Values estimated by a neural network (not simulated directly)

According to ML-r²SCAN+rVV10, the (001) Ga2BiAs surface (P-4m2) has a surface energy of 0.7 J/m².

According to ML-r²SCAN with HSE06 band edges, a Si vacancy defect (Vac(Si)) in β-SiB3 (in the growth that favours it most) (remark: further charges may be stable) has a formation energy with Fermi level in mid gap of 2.9 eV.

At the ML-DFT-r2SCAN level, a crystalline HfAl/a-ZrO2 stack (remark: a learned potential made the glass; this method failed a lab check) shows an effective work function of 3.7 eV.

At the ML-RPBE level, the (0001) SrCa3Mg8 surface (R3m) shows an adsorption energy of H by RPBE of -0.4 eV.

According to ML-DFT-r2SCAN, Ti3B2N2 (R-3m) has a plasma frequency of 4.4 eV.

At the ML-DFT-r2SCAN level, Ca3Bi4O9 (R3) (at 300 K) shows an isotopically pure lattice thermal conductivity of 1.2 W/(m K).

According to ML-DFT-r2SCAN, GaAs(110) covered by HfRh3 has an interface energy of 0.4 J/m².

According to an ML model of a learned potential, amorphous La54Si34Sc12 oxide has a density of 4.9 g/cm³.

According to ML-DFT-r2SCAN, a crystalline Ag3Mn/a-ZrO2 stack (remark: a learned potential made the glass; this method failed a lab check) has an effective work function of 4.1 eV.

At the ML-HSE06+SOC level, ZnS0.1875Se0.8125/Zn0.5625Mg0.4375Se on InP(001) (remark: this method failed a lab check) shows an electron barrier from the first layer into the second of 0.2 eV.

According to ML-DFT-HSE06, Zr4Co5As5 (I-4) has an electronic permittivity of 16.

According to ML-r²SCAN+rVV10, amorphous MgGeSbTe (atomic ratio Mg:Ge:Sb:Te = 5:4:3:88) (remark: a learned potential made the glass) has a Young's modulus of 20 GPa.

At the ML-r²SCAN on a learned potential's paths level, Ra vacancy diffusion in RaCO3 (Pnma) (ion charge: 2, path: the easiest) shows a migration barrier of 1.0 eV.

At the ML-r²SCAN+rVV10 level, BaCa3SnS5 (P1) shows a shear modulus of 30 GPa.

According to ML-r²SCAN+U+rVV10, MnZrF6 (R-3) has a formation energy of -3.6 eV per atom.

At the ML-DFT-HSE06 level, Y2CoGaO6 (P21/c) shows a static dielectric constant of 16.